Neural-network predictions:

| Compound | Space group | Method | Remark | Result |
|---|---|---|---|---|
| interface between amorphous Hf0.8P0.2O1.8N0.2 and 4H-SiC | - | ML-r²SCAN with hybrid band edges | a learned potential made the glass; this method failed a lab check | conduction band offset (Hf0.8P0.2O1.8N0.2 minus 4H-SiC) 1.23 eV |
| MnAgAu4Al2 intermetallic | R-3m | ML-DFT-r2SCAN | - | Drude plasma frequency 6.52 eV |
| barium aluminum silicide BaAl2Si | Pmmn | ML-DFT-r2SCAN | - | intrinsic resistivity at 300 K 41.4 micro-ohm cm |
| Sr5Ag2Bi5 intermetallic | C2/m | ML-r²SCAN+rVV10 | - | bulk modulus B 38.0 GPa |